Machine-learning estimates for materials that may not exist

Crystal; Space group; Theory; Abbe value
AsTeF₃; Cmcm, no. 63; ML-r2SCAN+rVV10 shifted to the HSE06 gap; 9